Estimates for ideal, clean interfaces

Crystal, Theory, Remark, Interfacial work of separation [J m-2]
Im-3m W(110)/F-43m BeTe(111)B stack, surrogate r²SCAN+rVV10, this method failed a lab check: work of separation, 1.87
Pm-3m ScPt3(100)/F-43m InP(110) stack, surrogate r²SCAN+rVV10, this method failed a lab check: work of separation, 2.64
Pm-3m CoAl(111)/Fm-3m Rh(100) stack, surrogate r²SCAN+rVV10, -, 4.89
Fm-3m TiN(100)/Pnma GeSe(100) stack, surrogate r²SCAN+rVV10, this method failed a lab check: work of separation, 0.83
Pnma Ru4Si3(001) on Pm-3m ZrIr3(100), surrogate r²SCAN+rVV10, -, 4.67
Fd-3m LuIr2(111)/P-3m1 CaMg2Bi2(0001) stack, surrogate r²SCAN+rVV10, this method failed a lab check: work of separation, 2.26
P-3m1 Li2CeP2(0001)/P63/mmc WS2(0001) stack, surrogate r²SCAN+rVV10, -, 0.38
Sr(001)–NbB(111) interface, surrogate r²SCAN+rVV10, "this method has passed no lab check, and failed one on pairs that react", 1.75
P-3m1 SiTe2(0001) on P2/c ZnWO4(110), surrogate r²SCAN+rVV10, this method failed a lab check: work of separation, 0.37
P41212 Ti5Si4(101)/P213 RhSi(100) stack, surrogate r²SCAN+rVV10, -, 3.18
P-31c Ti3O(10-11) on Pm-3m CoGa(110), surrogate r²SCAN+rVV10, -, 3.64
F-43m CdS(110) on R-3m RbLuO2(0001), surrogate r²SCAN+rVV10, -, 0.36
R-3m KErS2(0001) on F-43m GaP(111)B, surrogate r²SCAN+rVV10, -, 0.74
I4/mmm VNi3(101)/I4/mmm Y2BiO2(103) stack, surrogate r²SCAN+rVV10, -, 2.49
Pm-3m ErMg(110)/P2/c ScTaO4(110) stack, surrogate r²SCAN+rVV10, this method failed a lab check: work of separation, 2
Fm-3m TaN(100)/Fm-3m Pt(100) stack, surrogate r²SCAN+rVV10, -, 4.43